Machine-learning estimates, not calculations

{"formula": "I4/mmm TaNi2(110) on a P63/mcm Hf5Si3(0001) substrate", "xc": "ML-r2SCAN+rVV10", "work of separation (WoS) [J m-2]": 4.4}
{"formula": "R-3m MoB2(10-14) on Pm-3m PaIr3(111)", "xc": "ML-r2SCAN+rVV10", "work of separation (WoS) [J m-2]": 4.1}
{"formula": "I4/mcm CoSn2(101) on P4/mmm BaNb4O6(100)", "xc": "ML-r2SCAN+rVV10", "work of separation (WoS) [J m-2]": 1.8}
{"formula": "P63/mmc Ti2AlN(0001) on P63/mmc Mo2GaC(0001)", "xc": "ML-r2SCAN+rVV10", "work of separation (WoS) [J m-2]": 6.2}
{"formula": "P4/nmm ZrS(001) on a R-3m Sb2Te3(0001) substrate", "xc": "ML-r2SCAN+rVV10", "remark": "this method failed a lab check: work of separation", "work of separation (WoS) [J m-2]": 0.5}
{"formula": "R-3m Y2C(0001) on a Fm-3m ZrN(100) substrate", "xc": "ML-r2SCAN+rVV10", "work of separation (WoS) [J m-2]": 1.9}
{"formula": "P4/mmm TiAl(101) on an I4/mcm Ta2Si(101) substrate", "xc": "ML-r2SCAN+rVV10", "work of separation (WoS) [J m-2]": 3.9}
{"formula": "Fm-3m Ir(100) on a P63/mcm Nb5N6(10-10) substrate", "xc": "ML-r2SCAN+rVV10", "work of separation (WoS) [J m-2]": 5}